Surrogate-model predictions

P-3m1 MgI2(0001)/R-3m KNdS2(0001) was studied in ML-r2SCAN+rVV10, where its work per unit area to separate the interface into two free surfaces equals 0.19 J m⁻².

Within ML-r2SCAN+rVV10, Pa-3 CuS2(100)/Pm-3m BaZrO3(100) (remark: this method failed a lab check: work of separation) is found to have a work per unit area to separate the interface into two free surfaces of 0.74 J m⁻².

Within ML-r2SCAN+rVV10, Fm-3m ScAs(100) on Fm-3m ZrB12(100) is found to have a work per unit area to separate the interface into two free surfaces of 2.24 J m⁻².

Within ML-r2SCAN+rVV10, Fm-3m NiSi2(111) on I-42d MgGeP2(110) (remark: this method failed a lab check: work of separation) is found to have a work per unit area to separate the interface into two free surfaces of 1.28 J m⁻².

Pm-3n Mo3Ga(110) on Pnma SrGd2O4(001) was studied in ML-r2SCAN+rVV10 (remark: this method failed a lab check: work of separation), where its work per unit area to separate the interface into two free surfaces equals 2.02 J m⁻².

Pm-3m ScRh3(111)/Pa-3 PdSb2(111) was studied in ML-r2SCAN+rVV10, where its work per unit area to separate the interface into two free surfaces equals 2.86 J m⁻².

Within ML-r2SCAN+rVV10, P-62m TaN(10-11) on Cmcm ZrSi(010) is found to have a work per unit area to separate the interface into two free surfaces of 3.03 J m⁻².

Within ML-r2SCAN+rVV10, Cmcm ScGe(001)/Fm-3m K2Pt(110) (remark: this method failed a lab check: work of separation) is found to have a work per unit area to separate the interface into two free surfaces of 1.36 J m⁻².

P4/mmm FePt(101)/P6/mmm NbAu2(10-10) was studied in ML-r2SCAN+rVV10, where its work per unit area to separate the interface into two free surfaces equals 5.09 J m⁻².

Within ML-r2SCAN+rVV10, P4/mmm Ba2Nb5O9(001)/Fm-3m ScAs(100) is found to have a work per unit area to separate the interface into two free surfaces of 1.12 J m⁻².

Within ML-r2SCAN+rVV10, Fm-3m Pb(111)/P3121 BiPO4(0001) (remark: this method failed a lab check: work of separation) is found to have a work per unit area to separate the interface into two free surfaces of 0.65 J m⁻².

Within ML-r2SCAN+rVV10, Fm-3m Au(111)/Pm-3n V3Sn(100) is found to have a work per unit area to separate the interface into two free surfaces of 2.92 J m⁻².

Within ML-r2SCAN+rVV10, P-6m2 NbN(10-10)/Pm-3m CuAu3(110) is found to have a work per unit area to separate the interface into two free surfaces of 1.82 J m⁻².

Within ML-r2SCAN+rVV10, Fm-3m ScAs(100)/Fm-3m Pt(110) is found to have a work per unit area to separate the interface into two free surfaces of 3.01 J m⁻².

Within ML-r2SCAN+rVV10, Fm-3m Xe(111)/Fm-3m BaF2(111) is found to have a work per unit area to separate the interface into two free surfaces of 0.16 J m⁻².

Pm-3m SrMg(100) on P42/mnm TaO2(100) was studied in ML-r2SCAN+rVV10, where its work per unit area to separate the interface into two free surfaces equals 1.6 J m⁻².